TiAl (101)/AlN (10−10) (wurtzite type)
functional: ML-r2SCAN+rVV10 with HSE06 band edges
n-SBH: 2.65 eV

amorphous Ge31P13Te39Se17
functional: ML-r2SCAN+rVV10
remark: a learned potential made the glass
dens.: 4.89 g/cc

rhombohedral Hf8BC3N4(0001) surface [R-3m]
functional: ML-DFT-r2SCAN
surface energy per unit area: 2.82 J m⁻²

LiCdAlTe3 [C222]
functional: ML-DFT-HSE06
predicted band gap Eg: 2.57 eV

orthorhombic Sc9SiAs4Se4 [Immm]
functional: ML-DFT-r2SCAN
shear modulus: 60 GPa

ZrSiTe contact to 1L MoSe2
functional: ML-r2SCAN+rVV10 with HSE06 band edges
remark: this method failed a lab check
n-SBH: 1.16 eV

tetragonal NbAs [I41md], arsenic–niobium anti-site defect pair, charge: 0
functional: ML-DFT-r2SCAN
E_f (close antisite pair): 6.74 eV

MgF2 (100) on top of GaAs (110)
functional: ML-r2SCAN+rVV10
remark: this method failed a lab check
interface separation energy: 0.36 J m⁻²

Nb (110) contact to 1L SnSe2
functional: ML-r2SCAN+rVV10 with HSE06 band edges
remark: this method failed a lab check
n-SBH: 0.59 eV

Cu (110)/Y2GeO5 (10-1) interface
functional: ML-r2SCAN+rVV10 with HSE06 band edges
remark: this method failed a lab check
n-SBH: 1.74 eV

rhombohedral ZnIn4P4S [R3m]
functional: ML-DFT-HSE06
high-frequency dielectric constant: 8.3

monoclinic Y2MgAl7Ga8Fe5(100) surface [Cm]
functional: ML-DFT-r2SCAN
E_vac − EF: 4.14 eV

CdS0.4375Se0.5625/In0.5Al0.5As on In0.125Ga0.875Sb(110)
functional: ML-HSE06 + spin-orbit coupling
remark: this method failed a lab check
valence band step from In0.5Al0.5As to CdS0.4375Se0.5625: -0.88 eV

triclinic La10Bi8O27 [P1]
functional: ML-DFT-r2SCAN
high-frequency dielectric constant ε∞ (r2SCAN): 4.62

Al3La gate electrode on a-SiO2
functional: ML-DFT-r2SCAN
remark: a learned potential made the glass
work of adhesion Wad for rigid separation: 1.49 J m⁻²

Sn(100) on WO3(001) (monoclinic tungsten trioxide structure)
functional: ML-r2SCAN+rVV10
remark: this method failed a lab check
work of interfacial separation per unit area: 0.57 J m⁻²

junction between β-Al0.5In0.25Ga1.25O3 and β-In0.5Al1.5O3, (−201) orientation, at the in-plane lattice constant of β-Ga2O3
functional: an ML model of a dielectric-dependent hybrid + spin-orbit coupling
remark: this method failed a lab check
conduction band step from β-Al0.5In0.25Ga1.25O3 to β-Al1.5In0.5O3: 0.73 eV

Y3Sc gate electrode on a-Al2O3
functional: ML-DFT-r2SCAN
remark: a learned potential made the glass; this method failed a lab check
metal gate effective work function: 3.41 eV

tetragonal InGaP2 [P-4m2], vacancy-mediated indium self-diffusion, ion charge: 3, path: the easiest
functional: ML-r2SCAN on a learned potential's paths
diffusion energy barrier: 1.68 eV

triclinic GeTe2As2Se2 [P-1]
functional: ML-G0W0 with spin-orbit coupling
predicted band gap Eg: 1.04 eV

tetragonal La5SnGe2(101) surface [I4/mcm]
functional: ML-RPBE
C adsorption energy (RPBE): 1.54 eV

tetragonal Sr2MgPt3Si4 [P-4m2]
functional: ML-DFT-r2SCAN
shear modulus: 50 GPa

cubic SrMgNi4(110) surface [F-43m]
functional: ML-DFT-r2SCAN
DFT-r2SCAN adsorption energy of atomic fluorine: -2.34 eV

rhombohedral MgHfO3(0001) surface [R-3]
functional: ML-r2SCAN+U
surface energy per unit area: 1.04 J m⁻²

Ca5SeS4 [I4/mmm], at 300 K
functional: ML-DFT-r2SCAN
isotopically pure lattice thermal conductivity: 12.6 W/(m·K)

triclinic Li4Nd2Ni3P4O18 [P-1]
functional: ML-r2SCAN+U and HSE06
static dielectric constant: 9.5

triclinic Zr2MnIrRhPb2 [P1]
functional: ML-DFT-r2SCAN
heat of formation: -0.49 eV/atom

tetragonal Cr5As4 [I4/m]
functional: ML-DFT-r2SCAN
plasma frequency ωp: 2.23 eV

melt-quenched amorphous Al0.52Sc0.34Lu0.14Ox
functional: ML-DFT-r2SCAN
remark: a learned potential made the glass
zero-frequency dielectric constant: 12.9

orthorhombic Ga4Sb8As6S9(201) surface [Pmmn]
functional: ML-r2SCAN+rVV10
E_vac − E_VBM: 5.17 eV

monoclinic Na2InTiS4 [P2/m]
functional: ML-r2SCAN+rVV10
heat of formation: -1.33 eV/atom

amorphous Pt52Si33Zr15 oxide
functional: ML-DFT-r2SCAN
remark: a learned potential made the glass
zero-frequency dielectric constant: 10.1